Neural-network predictions for materials that may not exist (not calculations)

| formula | symmetry | system | theory | remark | result |
|---|---|---|---|---|---|
| Fd-3m TiW(110) [bcc (110)] on R-3m SrCN2(01-12) | - | - | ML-r²SCAN+rVV10 with HSE06 band edges | this method failed a lab check | n-SBH 1.12 eV |
| Er$_{4}$Rh$_{7}$As$_{6}$ (erbium rhodium arsenide) | No. 229 | - | ML-r²SCAN | - | shear modulus G 69 GPa |
| MgZn$_{3}$CdGe$_{2}$Se$_{5}$S$_{4}$ | No. 2 | Se vacancy | ML-DD-RSH-CAM | further charges may be stable | (0/-) charge transition level above the VBM 2.67 eV |
| Sr2Ca7 | R-3m | - | ML-r²SCAN | - | Drude plasma energy ħΩ_p 2.67 eV |
| (In$_{2}$O$_{3}$)$_{0.316}$(ZnO)$_{0.447}$(SiO$_{2}$)$_{0.237}$ glass | - | - | ML-r²SCAN | a learned potential made the glass | static relative permittivity 12.8 |
| GaP$_{0.0625}$As$_{0.9375}$–In$_{0.5}$Al$_{0.5}$As$_{0.875}$Sb$_{0.125}$ heterointerface, (001) orientation, at the in-plane lattice constant of GaAs | - | - | ML-HSE06 + spin-orbit coupling | this method failed a lab check | band offset VBM(GaAs$_{0.9375}$P$_{0.0625}$) − VBM(In$_{0.5}$Al$_{0.5}$As$_{0.875}$Sb$_{0.125}$) -0.17 eV |
| Li$_{2}$Sr$_{2}$Ni$_{3}$O$_{9}$ (lithium strontium nickel oxide) | No. 187 | - | ML-r²SCAN+U | - | compression modulus 106 GPa |
| Ra$_{3}$Sb$_{4}$ (radium antimonide) | No. 63 | - | ML-r²SCAN | - | predicted energy gap 0.21 eV |
| (GeO$_{2}$)$_{0.788}$(Ta$_{2}$O$_{5}$)$_{0.182}$(P$_{2}$O$_{5}$)$_{0.03}$ glass | - | - | ML-r²SCAN with HSE06's shift | a learned potential made the glass; this method failed a lab check | predicted Tauc bandgap E$_{g}$ 5.05 eV |
| BiNiSe (bismuth nickel selenide) | No. 198 | (100) face | ML-RPBE | - | NH$_{3}$ adsorption energy (RPBE) -0.45 eV |
| iridium | No. 225 | dilute Ag impurity | ML-r²SCAN | - | solution energy relative to the elemental solute 1.61 eV |
| intermetallic Cr$_{3}$Co$_{2}$ | No. 166 | (11$\bar{2}$0) face | ML-r²SCAN | - | surface formation energy 2.46 J m⁻² |